Surrogate-model predictions

LuRh₂(100) [Fd3̄m]/LiTl(100) [Pm3̄m] by estimated r2SCAN+rVV10 => work per unit area to separate the interface into two free surfaces 2.45 J/m2
Sr₂TiO₄(110) [I4/mmm]/SiO₂(100) [P4₁2₁2] by estimated r2SCAN+rVV10 => work per unit area to separate the interface into two free surfaces 2.24 J/m2
SrSnO₃(001)/Zr(0001) interface by estimated r2SCAN+rVV10 (remark: this method failed a lab check: a work of adhesion's change between two substrates) => reversible work per unit area to separate the interface into two free surfaces 4.63 J/m2
Ba₂Nb₅O₉(001) [P4/mmm]/BaZnOS(010) [Cmcm] by estimated r2SCAN+rVV10 (remark: this method failed a lab check: work of separation) => work per unit area to separate the interface into two free surfaces 0.67 J/m2
LaPt₂(111) [Fd3̄m]/TiSe₂(0001) [P3̄m1] by estimated r2SCAN+rVV10 => work per unit area to separate the interface into two free surfaces 1.7 J/m2
Co(101̄1) [P6₃/mmc]/ZrPtGe(001) [Pnma] by estimated r2SCAN+rVV10 => work per unit area to separate the interface into two free surfaces 3.51 J/m2
NbTe₂(201̄) [C2/m]/GaS(0001) [P6₃/mmc] by estimated r2SCAN+rVV10 (remark: this method failed a lab check: work of separation) => work per unit area to separate the interface into two free surfaces 0.28 J/m2
Ir(110) [Fm3̄m]/Zr₂Ni(211) [I4/mcm] by estimated r2SCAN+rVV10 => work per unit area to separate the interface into two free surfaces 5.95 J/m2
Pm-3m LaSn3(110) on Pm-3m PrMg(110) by estimated r2SCAN+rVV10 => work per unit area to separate the interface into two free surfaces 1.87 J/m2
CaSc₂O₄(001) [Pnma]/Ag₂O(100) [Pn3̄m] by estimated r2SCAN+rVV10 => work per unit area to separate the interface into two free surfaces 1.61 J/m2
Fddd TiSi2(111) on I4/mmm ZrH2(101) by estimated r2SCAN+rVV10 => work per unit area to separate the interface into two free surfaces 2.04 J/m2
Ir₃Si(110) [I4/mcm]/YPd₃(110) [Pm3̄m] by estimated r2SCAN+rVV10 => work per unit area to separate the interface into two free surfaces 4.03 J/m2
Cmc21 ZrGeTe4(010) on P-3m1 Mg3Sb2(0001) by estimated r2SCAN+rVV10 => work per unit area to separate the interface into two free surfaces 0.39 J/m2
Lu₂Sn₂O₇(110) [Fd3̄m]/ThS₂(001) [Pnma] by estimated r2SCAN+rVV10 => work per unit area to separate the interface into two free surfaces 1.07 J/m2
R-3c Zr3O(0001) on P3221 SiO2(10-10) by estimated r2SCAN+rVV10 (remark: this method failed a lab check: work of separation) => work per unit area to separate the interface into two free surfaces 3.78 J/m2
TaTe₄(110) [P4/mcc]/Mo₃Al₂C(110) [P4₁32] by estimated r2SCAN+rVV10 => work per unit area to separate the interface into two free surfaces 1.7 J/m2
ScB₁₂(111) [Fm3̄m]/VIr₃(111) [Pm3̄m] by estimated r2SCAN+rVV10 => work per unit area to separate the interface into two free surfaces 6.1 J/m2
YGe₃(010) [Cmcm]/SiC(110) [F4̄3m] by estimated r2SCAN+rVV10 (remark: this method failed a lab check: work of separation) => work per unit area to separate the interface into two free surfaces 2.79 J/m2
Fm-3m Cu(110) on C2/c BiO2(100) by estimated r2SCAN+rVV10 (remark: this method failed a lab check: work of separation) => work per unit area to separate the interface into two free surfaces 1.37 J/m2
P63/mmc BN(0001) on R-3 ZnPdF6(0001) by estimated r2SCAN+rVV10 => work per unit area to separate the interface into two free surfaces 0.67 J/m2
FeCo(110) [Pm3̄m]/KMgF₃(100) [Pm3̄m] by estimated r2SCAN+rVV10 (remark: this method failed a lab check: work of separation) => work per unit area to separate the interface into two free surfaces 0.64 J/m2
Ru(101̄0) [P6₃/mmc]/NbP(001) [I4₁md] by estimated r2SCAN+rVV10 => work per unit area to separate the interface into two free surfaces 5.12 J/m2
Cu₂SnS₃(010) [Cc]/HoAuSn(110) [F4̄3m] by estimated r2SCAN+rVV10 => work per unit area to separate the interface into two free surfaces 1.7 J/m2
Ni₂Si(100) [Pnma]/Ag₃PSe₄(110) [Pmn2₁] by estimated r2SCAN+rVV10 (remark: this method failed a lab check: work of separation) => work per unit area to separate the interface into two free surfaces 1.69 J/m2
R-3m Y2C(0001) on Pna21 CdP2(100) by estimated r2SCAN+rVV10 (remark: this method failed a lab check: work of separation) => work per unit area to separate the interface into two free surfaces 1.78 J/m2
ZrTe(101̄0) [P6̄m2]/Tl(101̄0) [P6₃/mmc] by estimated r2SCAN+rVV10 => work per unit area to separate the interface into two free surfaces 0.63 J/m2
P63/mmc PtSb(10-10) on Fm-3m VN(100) by estimated r2SCAN+rVV10 => work per unit area to separate the interface into two free surfaces 0.94 J/m2
Al(100) [Fm3̄m]/CsBr(100) [Pm3̄m] by estimated r2SCAN+rVV10 (remark: this method failed a lab check: work of separation) => work per unit area to separate the interface into two free surfaces 0.17 J/m2
VFeSb(110) [F4̄3m]/ThCl₄(101) [I4₁/amd] by estimated r2SCAN+rVV10 => work per unit area to separate the interface into two free surfaces 0.75 J/m2
W(100) [Im3̄m]/ThOSe(001) [P4/nmm] by estimated r2SCAN+rVV10 (remark: this method failed a lab check: work of separation) => work per unit area to separate the interface into two free surfaces 1.78 J/m2
ScAl₃(111) [Pm3̄m]/Zr₃GeO₈(101) [I4̄2m] by estimated r2SCAN+rVV10 (remark: this method failed a lab check: work of separation) => work per unit area to separate the interface into two free surfaces 1.85 J/m2
RbDyO₂(101̄1) [R3̄m]/Bi₂SiO₅(110) [Cmc2₁] by estimated r2SCAN+rVV10 => work per unit area to separate the interface into two free surfaces 1.03 J/m2